These calculated values have been blurred a little, so none is exact.

The approximate r2SCAN+rVV10 with HSE06 band edges number for the electron barrier from WSTe into SnS of SnS on WSTe is -0.1 eV.
Q: What is the approximate r2SCAN+rVV10 with HSE06 band edges hole barrier from BiTeCl into HfNBr for 1L-HfNBr/1L-BiTeCl (remark: this method failed a lab check: barrier for holes)? A: 0.07 eV.
If you need the pairing energy for neutral pair from neutral constituents (positive = bound) for Fe on Ga's site next to Zn on Ga's site in β-Ga2O3 (C2/m), approximate HSE gives about 0.62 eV.
The approximate HSE prediction for the E(solute at interface) − E(solute in bulk GaAs) of substitutional Be on the Al or Ga site at the AlAs/GaAs(001) heterointerface (1.56×10¹⁴ atoms/cm²) is about 0.11 eV.
Here the migration barrier in all three dimensions for Ti migration by the interstitial mechanism in ZnSe (F-43m, zinc-blende, charge +2, unpaired electrons: 2) (remark: The search reached its limit of time before it had tried every likely hop, so a lower path is likelier than usual) is given by approximate r²SCAN as 1.44 eV.
Based on approximate r2SCAN+rVV10 with HSE06 band edges, the electron barrier from TaON into CdZnTe$_2$ for a CdZnTe$_2$ (100) [zincblende (110)]/TaON (11-1) junction is estimated at about 0.1 eV.
The E(solute at interface) − E(solute in bulk Si$_{0.25}$Ge$_{0.75}$) that approximate r²SCAN assigns to interstitial copper at the interface of germanium grown on (001)-oriented Si$_{0.25}$Ge$_{0.75}$ (0.79×10¹⁴ atoms/cm²) (remark: another sort of site lies lower; the alloy is an ordered stand-in) is 0.1 eV.
System: the chlorine-nitrogen pair ($\mathrm{Cl_{O}}$–$\mathrm{N_{O}}$) in alpha-alumina; functional: approximate r²SCAN; lowest energy found at a separation of 4.34 Å relative to the nearest-neighbor pair (charge state 0): about 0.0 eV.
